Sc4CO2N in #139
functional: ML-DFT (r2SCAN)
resistivity–mean free path product (ρλ): 19 ×10⁻¹⁶ Ω m²

Mn2Rh5LiB2 in #127
functional: ML-DFT (r2SCAN)
resistivity–mean free path product (ρλ): 17 ×10⁻¹⁶ Ω m²

Cr4PtC2 in #63
functional: ML-DFT (r2SCAN)
resistivity–mean free path product (ρλ): 21 ×10⁻¹⁶ Ω m²

Ni2CuIr9 in #123
functional: ML-DFT (r2SCAN)
resistivity–mean free path product (ρλ): 8 ×10⁻¹⁶ Ω m²

Ta3Nb3W2 in Pmmm
functional: ML-DFT (r2SCAN)
resistivity–mean free path product (ρλ): 5.8 ×10⁻¹⁶ Ω m²

Ni3Si(PO4)4 in #6
functional: ML-r2SCAN+U
resistivity–mean free path product (ρλ): 247 ×10⁻¹⁶ Ω m²

Ca2Au6Sn in #164
functional: ML-DFT (r2SCAN)
resistivity–mean free path product (ρλ): 17 ×10⁻¹⁶ Ω m²

YNiPt in Imma
functional: ML-DFT (r2SCAN)
resistivity–mean free path product (ρλ): 19 ×10⁻¹⁶ Ω m²